Estimates, from a fitted model

For each compound: ML-estimated Poisson ratio; ML-estimated enthalpy of formation ΔH_f [eV/at.]; ML-estimated shear modulus [GPa]; ML-estimated volume per atom V₀ [Å³]
TaGe0.686C0.294 0.29, -0.48, 100, 14.97
Cl₁₃Co₄Gd₃ [Pm3̄n] 0.31, -1.81, 13, 23.4
Ag₂Sn 0.38, -0.03, 21, 19.42
NiSb₁.₉₅As₀.₀₅ 0.31, -0.23, 45, 20.4
AlO₆SbTe 0.26, -1.94, 56, 12.28
CoGe2.68Al0.32 0.26, -0.17, 67, 15.33
Ti6Cr4C7N3 0.22, -0.88, 180, 9.44
Ta₀.₁₅Nb₀.₈₅C₀.₉₄ 0.22, -0.74, 200, 11.08